# Output of a DFT surrogate for real and hypothetical materials

Task: estimate the ML-r2SCAN+rVV10 result for BaCaS2 in P4/nmm (remark: without LO-TO splitting).
Answer: maximum zone-center phonon frequency (no LO-TO splitting) 288 cm⁻¹

Q: What does ML-r²SCAN give for InTaF6 in P1 (remark: without LO-TO splitting)?
A: The maximum zone-center phonon frequency (no LO-TO splitting) is 690 cm⁻¹.

Task: estimate the ML-r²SCAN result for SrCa$_6$Mg$_2$Ge$_4$P$_{16}$ in P2$_1$, no. 4 (remark: without LO-TO splitting).
Answer: maximum zone-center phonon frequency (no LO-TO splitting) 443 cm⁻¹

Q: What does ML-r²SCAN give for Ca2HfSnO6 in R3 (remark: without LO-TO splitting)?
A: The maximum zone-center phonon frequency (no LO-TO splitting) is 733 cm⁻¹.

Q: What does ML-r2SCAN+rVV10 give for ScSiAgPdS$_5$ in R-3c, no. 167 (remark: without LO-TO splitting)?
A: The maximum zone-center phonon frequency (no LO-TO splitting) is 542 cm⁻¹.

Q: What does ML-r²SCAN give for KZnBP$_2$O$_8$ in P-1, no. 2 (remark: without LO-TO splitting)?
A: The maximum zone-center phonon frequency (no LO-TO splitting) is 1292 cm⁻¹.

Q: What does ML-r²SCAN give for BaBe2(BO3)2 in Fddd (remark: without LO-TO splitting)?
A: The maximum zone-center phonon frequency (no LO-TO splitting) is 1370 cm⁻¹.

Task: estimate the ML-r2SCAN+U+rVV10 result for La$_8$Ta$_6$WSiO$_{32}$ in P-3, no. 147 (remark: without LO-TO splitting).
Answer: maximum zone-center phonon frequency (no LO-TO splitting) 910 cm⁻¹

Task: estimate the ML-r²SCAN result for Hf$_5$Cr$_5$In$_4$Sn$_6$ in Pbam, no. 55 (remark: without LO-TO splitting).
Answer: maximum zone-center phonon frequency (no LO-TO splitting) 250 cm⁻¹

Task: estimate the ML-r²SCAN result for Cs$_3$Al$_6$H$_{12}$S$_4$Cl in P6$_3$mc, no. 186 (remark: without LO-TO splitting).
Answer: maximum zone-center phonon frequency (no LO-TO splitting) 1835 cm⁻¹

Task: estimate the ML-r²SCAN result for Sm$_2$SrGe$_2$ in P4/mbm, no. 127 (remark: without LO-TO splitting).
Answer: maximum zone-center phonon frequency (no LO-TO splitting) 194 cm⁻¹

Task: estimate the ML-r²SCAN result for Mg6Si2Ge in Immm (remark: without LO-TO splitting).
Answer: maximum zone-center phonon frequency (no LO-TO splitting) 333 cm⁻¹

Q: What does ML-r2SCAN+rVV10 give for CaZnTe$_3$As$_2$SeO in P1, no. 1 (remark: without LO-TO splitting)?
A: The maximum zone-center phonon frequency (no LO-TO splitting) is 559 cm⁻¹.

Task: estimate the ML-r2SCAN+rVV10 result for Fr2ZnBr4 in Pnma (remark: without LO-TO splitting).
Answer: maximum zone-center phonon frequency (no LO-TO splitting) 224 cm⁻¹

Q: What does ML-r²SCAN give for Na$_3$Mg$_2$OsO$_6$ in C2/m, no. 12 (remark: without LO-TO splitting)?
A: The maximum zone-center phonon frequency (no LO-TO splitting) is 670 cm⁻¹.

Q: What does ML-r²SCAN give for Co$_2$N$_3$Br in C2/c, no. 15 (remark: without LO-TO splitting)?
A: The maximum zone-center phonon frequency (no LO-TO splitting) is 2065 cm⁻¹.

Q: What does ML-HSE give for Ag2GaBS4 in I-4 (remark: without LO-TO splitting)?
A: The maximum zone-center phonon frequency (no LO-TO splitting) is 597 cm⁻¹.

Q: What does ML-r²SCAN give for CaPd2ZnF8 in P-1 (remark: without LO-TO splitting)?
A: The maximum zone-center phonon frequency (no LO-TO splitting) is 523 cm⁻¹.

Task: estimate the ML-r²SCAN result for Cu$_2$EuSeO$_4$ in P3$_1$21, no. 152 (remark: without LO-TO splitting).
Answer: maximum zone-center phonon frequency (no LO-TO splitting) 688 cm⁻¹

Q: What does ML-r2SCAN+rVV10 give for BaBeTe$_2$ in Pmc2$_1$, no. 26 (remark: without LO-TO splitting)?
A: The maximum zone-center phonon frequency (no LO-TO splitting) is 508 cm⁻¹.

Task: estimate the ML-r2SCAN+rVV10 result for K2ZnZrSeS3 in Cm (remark: without LO-TO splitting).
Answer: maximum zone-center phonon frequency (no LO-TO splitting) 345 cm⁻¹

Q: What does ML-r2SCAN+rVV10 give for C$_{10}$H$_{16}$Mg$_4$S$_2$ in P-1, no. 2 (remark: without LO-TO splitting)?
A: The maximum zone-center phonon frequency (no LO-TO splitting) is 3199 cm⁻¹.

Task: estimate the ML-r²SCAN result for La2MgIrO6 in P21/c (remark: without LO-TO splitting).
Answer: maximum zone-center phonon frequency (no LO-TO splitting) 680 cm⁻¹

Q: What does ML-r2SCAN+U give for Ba$_2$MnHfO$_6$ in I4/m, no. 87 (remark: without LO-TO splitting)?
A: The maximum zone-center phonon frequency (no LO-TO splitting) is 772 cm⁻¹.